Source of all values: a machine-learned model estimating the named method's output, not calculations or measurements. Some random noise has been added.

We report the estimated DFT-HSE06 binding energy (positive if they attract) (between neutral defects) for Ag on Ge's site next to Zr on Si's site in zinc-blende SiGe (F-43m, an ordered alloy) as about 1.6 eV.
For reference, the estimated DFT-HSE06 stepwise interstitial binding energy for a single niobium interstitial held at a dopant-vacancy complex of composition Si3V in diamond-cubic Ge (remark: all defects neutral) is 3.6 eV.
At the estimated DFT-HSE06 level, the binding energy (positive if they attract) (between neutral defects) for a nearest-neighbor Nb_i–Al_i pair in diamond cubic Si is about 0.7 eV.
[estimated DFT-HSE06] The binding energy (positive if they attract) (between neutral defects) for a P dopant on a Si site adjacent to a Li dopant on a Si site in zinc-blende Si₀.₅Ge₀.₅ (an ordered alloy) is 1.52 eV.
Evaluating the neutral-interstitial binding energy for the complex formed when a single gold interstitial joins a complex of one vacancy and three Sb on adjoining lattice sites in elemental silicon with estimated DFT-HSE06 gives 3.5 eV.
Density functional theory with estimated DFT-HSE06 puts the binding energy (positive if they attract) (between neutral defects) for Cr on Si's site next to Ta on Si's site in diamond cubic Si (Fd-3m) at 3.1 eV.
Here the association energy for neutral defects (positive means attraction) for a Mn–Pd defect pair (Mn_Ge–Pd_Ge) in α-Ge is given by estimated DFT-HSE06 as 0.5 eV.
The predicted Eb for neutral defects (energy released on pairing) for Na_Si-O_Si in silicon-I, using estimated DFT-HSE06, is 3.3 eV.
The value we adopt for the estimated DFT-HSE06 pairing energy for neutral pair from neutral constituents (positive if bound) of the silver-bromine pair (Ag(Ge)–Br(Si)) in zinc-blende SiGe (modeled as an ordered alloy) is about 2.4 eV.
The predicted binding energy Eb for neutral pair from neutral constituents (positive means attraction) for Cd on Ge's site next to interstitial Mn in zinc-blende SiGe (F-43m, an ordered alloy), using estimated DFT-HSE06, is 1.88 eV.
Going by estimated DFT-HSE06, the binding energy Eb for neutral defects (energy cost of separating the pair) for an indium dopant on a silicon site neighboring a lithium interstitial defect (In_{Si}–Li_{i}) in zincblende SiGe (modeled as an ordered alloy) should be 1.14 eV.
For the binding energy (positive if they attract) (between neutral defects) for Cu on Ge's site next to interstitial Li in zinc-blende SiGe (F-43m, an ordered alloy), the estimated DFT-HSE06 value is 1.6 eV.
In this work, the binding energy of the added interstitial for the tungsten interstitial held at a complex of one vacancy and four Sn on adjoining lattice sites in α-Ge (remark: all defects neutral) at the estimated DFT-HSE06 level is about 2.0 eV.
The value we adopt for the estimated DFT-HSE06 association energy for neutral defects (> 0 is attractive) of Ag on Ge's site next to Ag on Si's site in zinc-blende SiGe (F-43m, an ordered alloy) is 0.8 eV.
The short answer is that the estimated DFT-HSE06 interstitial detachment energy (cost of moving the added interstitial far from the cluster, all species neutral) for a vacancy whose nearest neighbours include one B in diamond-cubic Ge (Fd-3m) after capturing the gold interstitial is 5.1 eV.
Property: association energy (> 0 is attractive) for neutral pair from neutral constituents; system: vanadium on Ge's site next to interstitial C in zinc-blende SiGe (F-43m, an ordered alloy); estimated DFT-HSE06 value: 2.9 eV.
For the Se_Ge–Hf_i complex in α-germanium, the E_b (isolated defects minus complex) for neutral defects expected from estimated DFT-HSE06 is 1.5 eV.
Note that the estimated DFT-HSE06 E$_b$ (neutral pair from neutral constituents, energy released on pairing) for H on Ge's site next to Zr on Ge's site in zinc-blende SiGe (F-43m, an ordered alloy) is 2.3 eV.
